Estimates, from a fitted model

Columns: ML-estimated lattice parameter [Å]; ML-estimated temperature of fusion [K]
rhombohedral Ga4C3 (gallium carbide) (R3m, No. 160) = 3.458 1400
tetragonal FeGa2.9Al0.1 intermetallic (P4_2/mnm, No. 136) = 6.50 1000
trigonal Sc2O2Se (P-3m1, No. 164) = 3.623 2200
tetragonal NiIr2As2 (nickel iridium arsenide) (I4/mmm, No. 139) = 4.566 1400
cubic Mg1.99Se0.01Ge0.9N0.1 (Fm-3m, No. 225) = 7.21 1300
rhombohedral MgPdO2 (magnesium palladium oxide) (R-3m, No. 166) = 3.196 1900
rhombohedral NaLu6WI12 (sodium lutetium tungsten iodide) (R-3, No. 148) = 14.26 1200
tetragonal Fe2SbO2 (I4/mmm, No. 139) = 3.985 1300